ML-estimated Young's modulus of the In-Pd compound In2Pd is 80 GPa at RT.
Example 2.3. the cobalt ruthenium arsenide CoRuAs has an ML-estimated Youngs modulus of 221 GPa.
the niobium carbide Nb2C3 exhibits an ML-estimated tensile modulus of 558 GPa.